compound; space group; system; theory; remark; result
(101) intermetallic U₂Nb₉Co₁₀Pt₃ surface; I4/mmm; -; ML-DFT (r2SCAN); -; work function 4.01 eV
Si₃Ge (110) [diamond structure (100)] on top of Cu₂ZnSnS₄ (100), lattice match 2; -; -; ML-r2SCAN+rVV10; this method failed a lab check; work of separation 1.65 J/m²
ZnCN₂ (100)/Sb₂Te₃ (0001) heterojunction; -; -; ML-r2SCAN+rVV10 with HSE06 band edges; -; valence offset (film less substrate) -1.50 eV
gallium aluminum oxide (GaAl₃O₆); R-3; Ca_Al defect, in the growth that favours it most; ML-r2SCAN with HSE06 band edges; further charges may be stable; formation energy with Fermi level in mid gap 2.11 eV
(110) intermetallic LuAu surface; Pm-3m; -; ML-DFT (r2SCAN); -; work function 3.56 eV
barium silver selenide (BaAg₆Se₄); I4/mmm; -; ML-DFT (r2SCAN); -; plasma frequency 0.73 eV
B₂O₅Th; Cm; -; ML-DFT (r2SCAN); -; electronic permittivity 3.24
(001) As₂Bi₅Se₄ surface; P2/m; -; ML-r2SCAN+rVV10; -; work function 4.15 eV
GaAs/CdSe interface (substrate: GaAs(001)); -; -; ML-HSE06 with spin–orbit coupling; this method failed a lab check; hole barrier from the first layer into the second 0.58 eV
Hf4ZnC2Sb; P-6m2; -; ML-DFT-PBEsol; -; resistivity at 300 K 30.1 μΩ cm
indium americium nitride (In₄AmN₅); I4; -; ML-hybrid DFT (HSE06); -; estimated band gap 0.45 eV
calcium titanium oxide (Ca₂TiO₄); Pbam; (111) slab; an ML model of the study of adsorption in HSE06 (starting from r2SCAN+rVV10's structures); -; adsorption energy of CO by HSE06 -0.58 eV
(31-1) intermetallic Zr₉Zn₄Cr₃In₄ surface; P2₁/m; -; ML-RPBE; -; adsorption energy of O by RPBE -2.68 eV
a-(P₂O₅)₀.₈₁₈(SrO)₀.₁₈₂; -; -; ML-r2SCAN+rVV10; a learned potential made the glass; Young's modulus 49.5 GPa
V; Im-3m; dilute Ti solute; ML-DFT (r2SCAN); -; heat of solution from its element 0.38 eV
intermetallic PdInGa; Cmc2₁; -; ML-DFT (r2SCAN); -; formation energy -0.45 eV/atom
strontium lanthanum beryllium nitride (SrLa₂BeN₃); P4/mmm; (001) slab; ML-DFT-PBEsol; -; surface energy 0.75 J/m2
film of Sc₂Sb on SiGe (110); -; -; ML-r2SCAN with HSE06 band edges; this method failed a lab check; electron barrier 0.52 eV
As₂MgO₁₀Ti₂; P2₁/c; Ho_Ti defect; ML-r2SCAN with HSE06 band edges; "further charges may be stable; 4f levels left out"; transition level above valence band (0/-1) 1.60 eV
cadmium zinc bismuth iodide (CdZnBiI); Pmma; (001) slab; ML-r2SCAN+rVV10; -; ionization potential 5.01 eV
intermetallic Ba₃CaGa₃; P6₃/mmc; -; ML-DFT-PBEsol; -; resistivity at 300 K 175 μΩ cm
Ge₂O₅W; R-3; -; ML-TASK; -; estimated band gap 1.86 eV
Hf5Ga3S; P63/mcm; -; ML-DFT (r2SCAN); without LO-TO splitting; highest zone-center phonon 367 cm-1
antimonene monolayer/CoSi₂ (110); -; -; ML-r2SCAN+rVV10 with HSE06 band edges; this method failed a lab check; electron barrier 0.84 eV